Machine-learning estimates, not calculations

ML-predicted r2SCAN+rVV10 predicts that ZrSi(010) on IrGe(011) has a work of separation of 2.67 J m⁻². ML-predicted r2SCAN+rVV10 predicts that NdGa2(0001) on InSe(0001) (P-6m2) (remark: this method failed a lab check: work of separation) has a work of separation of 2.05 J m⁻². ML-predicted r2SCAN+rVV10 gives LaMg3(100) on β-W(100) a work of separation of 3.57 J m⁻². ML-predicted r2SCAN+rVV10 predicts that Fd-3m YIr2(110) on R-3c LaCuO3(10-14) has a work of separation of 3.98 J m⁻². ML-predicted r2SCAN+rVV10 predicts that P6/mmm YGa2(0001) on Cmcm HfGe2(001) has a work of separation of 2.35 J m⁻². ML-predicted r2SCAN+rVV10 gives Pt3Sn(111) on a BaO-terminated BaSnO3(001) substrate (remark: this method failed a lab check: a work of adhesion's change between two substrates) a work of separation of 0.76 J m⁻². ML-predicted r2SCAN+rVV10 predicts that Cmcm YGe3(010) on P42/mnm SnO2(100) (remark: this method failed a lab check: work of separation) has a work of separation of 2.85 J m⁻². ML-predicted r2SCAN+rVV10 gives Pt(110) on NbIr3(100) a work of separation of 5.34 J m⁻². ML-predicted r2SCAN+rVV10 predicts that P6/mmm YSi2(10-10) on Fm-3m Rh(110) has a work of separation of 4.94 J m⁻². ML-predicted r2SCAN+rVV10 predicts that Mo2GaC(0001) on NbIr3(111) has a work of separation of 5.48 J m⁻². ML-predicted r2SCAN+rVV10 gives MgB7(001) on Ba5Nb4O15(0001) a work of separation of 1.25 J m⁻². ML-predicted r2SCAN+rVV10 gives KO(111) on In4Sn3O12(001) a work of separation of 0.96 J m⁻². ML-predicted r2SCAN+rVV10 predicts that NbGa3(112) on Bi2Ti4O11(100) (remark: this method failed a lab check: work of separation) has a work of separation of 0.54 J m⁻². ML-predicted r2SCAN+rVV10 predicts that TiS3(10-1) on KAuO2(011) has a work of separation of 0.48 J m⁻². ML-predicted r2SCAN+rVV10 gives Fd-3m Ge(100) on Cmcm InI(111) a work of separation of 0.58 J m⁻². ML-predicted r2SCAN+rVV10 gives Cu(110) on Ag2BaSnSe4(001) (remark: this method failed a lab check: work of separation) a work of separation of 1.56 J m⁻².